Neural-network predictions for known or invented materials:

1. La2V2Cr9MoO21 (C2/m), (113) surface, from the bulk band edges: ML-r2SCAN+U ionization potential 4.7 eV
2. TbHo3Ga2Se3S6 (No. 111), (1 0 1)-oriented surface, from the bulk band edges: ML-HSE (remark: 4f levels left out) ionization potential 6.3 eV
3. ZnInSbTe (No. 9), (0 0 1)-oriented surface, from the bulk band edges: ML-r2SCAN+rVV10 ionization potential 4.8 eV
4. BeSr2Te3 (No. 9), (0 1 0)-oriented surface, from the bulk band edges: ML-HSE ionization potential 4.7 eV
5. Sn2Ge3 (Pbcn), (110) surface, from the bulk band edges: ML-r²SCAN ionization potential 4.6 eV
6. CaBe2Bi2 (No. 164), (0001)-oriented surface, from the bulk band edges: ML-HSE ionization potential 4.2 eV
7. BaInF5 (No. 15), (1 1 0)-oriented surface, from the bulk band edges: ML-HSE ionization potential 9.4 eV
8. CdGeP2 (I-42d), (110) surface, from the bulk band edges: ML-r²SCAN ionization potential 5.4 eV
9. SnTeS (No. 14), (1 0 0)-oriented surface, from the bulk band edges: ML-r2SCAN+rVV10 ionization potential 5.6 eV
10. Cd2Mg7O9 (P-1), (011) surface, from the bulk band edges: ML-HSE ionization potential 5.8 eV
11. CdI2-type CoBr2, (10-11)-oriented surface, from the bulk band edges: ML-HSE ionization potential 7.8 eV
12. ErV3O9 (C2/c), (110) surface, from the bulk band edges: ML-r²SCAN (remark: 4f levels left out) ionization potential 9.4 eV